Estimated by a model fitted to DFT

Q: What does surrogate HSE give for Y at the Si position neighboring P at the Si position in α-quartz silica (P3221)?
A: The E_bind (P(Si)^{•} + Y(Si)^{•} -> (P(Si)–Y(Si))^{••}, isolated defects minus complex) is 0.11 eV.

Task: estimate the ML-HSE result for Re(i) migration in ordered ferroelectric Hf0.5Zr0.5O2 (net charge 0).
Answer: migration barrier 2.08 eV

Task: estimate the estimated HSE result for Cl at an interstitial site neighboring Ta at the Be position in wurtzite beryllium oxide (P63mc).
Answer: E_bind (Ta(Be)^{•} + Cl(i)^{•} -> (Ta(Be)–Cl(i))^{••}, isolated defects minus complex) 0.48 eV

Task: estimate the ML-estimated HSE result for Te on O's site next to W on In's site in bixbyite In2O3 (Ia-3).
Answer: E_bind (Te(O)^{×} + W(In)^{•••} + 2 e⁻ -> (Te(O)–W(In))^{•}, isolated defects minus complex) 0.56 eV

Task: estimate the ML-estimated HSE result for vanadium at an interstitial site neighboring P at the Al position in zinc-blende aluminum arsenide (remark: shallow levels aren't counted).
Answer: ε(+/2+) − E_v 0.58 eV

Task: estimate the estimated HSE result for N on O's site next to interstitial O in beta-Ga2O3 (C2/m).
Answer: E_bind (neutral defects, isolated defects minus complex) 0.65 eV

Q: What does ML-HSE give for K at an interstitial site neighboring Pd at the Si position in 4H-silicon carbide (P63mc) (remark: shallow levels aren't counted)?
A: The ε(-/0) − E_v is 1.83 eV.

Q: What does estimated HSE give for Nb at the Ge position neighboring K at the Ge position in rutile germanium dioxide (P42/mnm) (remark: shallow levels aren't counted)?
A: The ε(0/+) − E_v is 0.58 eV.

Task: estimate the ML-HSE result for a missing Si atom neighboring Sr at the Si position in beta-silicon nitride.
Answer: E_bind (Sr(Si)′′ + v(Si)′′′′ -> (Sr(Si)–v(Si))′′′′′′, isolated defects minus complex) -1.65 eV

Task: estimate the ML-HSE result for a Zn interstitial neighboring Y at the Zn position in zincite (zinc oxide) (remark: shallow levels aren't counted).
Answer: ε(+/2+) − E_v 2.21 eV

Task: estimate the ML-predicted HSE result for Ta on Hf's site next to interstitial Cu in monoclinic HfO2 (P21/c) (remark: shallow levels aren't counted).
Answer: ε(0/+) − E_v 4.68 eV

Task: estimate the ML-HSE result for Si at the N position neighboring Al at the Ga position in alpha-gallium nitride (remark: shallow levels aren't counted).
Answer: ε(-/0) − E_v 1.51 eV